We used a machine-learned model to estimate what the named method would give for every value below; these are not calculations or measurements. Some random noise has been added.

Applied to the WGe2/Ge(111) interface with an extra Mn atom between lattice sites (remark: an idealized interface), estimated r2SCAN gives the segregation energy (negative when the best interface site is more stable than a site inside the semiconductor) as -2.5 eV.
Estimated r2SCAN | the Be-on-Si substitution at the Si(001) face beneath a layer of VGe2 (remark: an idealized interface) | segregation energy (energy change on moving the dopant from inside the semiconductor to its most stable interface site) | -2.5 eV
The defect-pair binding energy that estimated HSE06 assigns to the first-neighbour pair formed by one Si atom in place of a host O atom and Se occupying one O site in Sc2O3 (Ia-3) (remark: all defects neutral) is 0.07 eV.
We report the estimated r2SCAN separation energy per unit area (after relaxation, impurity kept on the side that minimizes the energy) for the interface between In(101) and Mo2N(100) (anti-anatase structure) containing H at a dose of 1.3e15 cm^-2 (remark: not checked against measurements) as about 0.5 J/m².
Within the estimated HSE06 approximation, the total association energy (energy released when the vacancy and all dopants come together, all species neutral) for the Zn3SeV complex in Si takes the value 8.3 eV.
In the case of a pair of adjacent defects in germanium comprising a substitutional B atom and Br occupying one Ge site, the complex binding energy (sum of the two neutral formation energies minus that of the neutral pair) from estimated HSE06 is about 0.8 eV.
According to estimated r2SCAN, the separation energy per unit area (after relaxation, impurity kept on the side that minimizes the energy) for In(101) in contact with Hf-ended HfB2(0001) (aluminium diboride structure) across an interface containing 6.5 atoms of S per square nanometre (remark: not checked against measurements) equals 0.81 J/m2.
In this work, the bulk-to-interface segregation energy for S at an interstitial site at the Si(001) face beneath a layer of amorphous Ga2O3 (remark: an idealized interface; a learned potential made the glass) at the estimated r2SCAN level is about -2.63 eV.
Estimated r2SCAN+rVV10 puts the relaxed separation work (lower of the values for leaving the impurity on the film or on the substrate) for the Ni(001)/RuO2(110) (rutile structure) boundary decorated with Zr at 1/2 monolayer coverage (remark: this method has passed no lab check, and failed one on pairs that react) at about 3.1 J/m².
